Estimated by a model fitted to DFT

estimated r²SCAN+rVV10 run on Nb6C5(11-1) on barium ditelluride (101) (remark: this method failed a lab check: work of separation) finished: work of separation per unit area = 2.36 J/m²
estimated r²SCAN+rVV10 run on P213 RhSi(110) on I-42m Cu2HgGeS4(110) (remark: this method failed a lab check: work of separation) finished: work of separation per unit area = 1.25 J/m²
estimated r²SCAN+rVV10 run on barium magnesium niobate (11-20) on boron(11-20) finished: work of separation per unit area = 1.92 J/m²
estimated r²SCAN+rVV10 run on beryllium oxide (10-10) on K2MgH4(001) finished: work of separation per unit area = 0.32 J/m²